Crystal, Theory, Remark, Ideal work of separation (W_sep) [J/m^2]
YCrO3 (100) (Pnma)/BaO2H2 (001) (P2_1/c), ML-r²SCAN+rVV10, this method failed a lab check, 1.28
ScB2 (10-11) (P6/mmm)/LaP (100) (Fm-3m), ML-r²SCAN+rVV10, this method failed a lab check, 1.57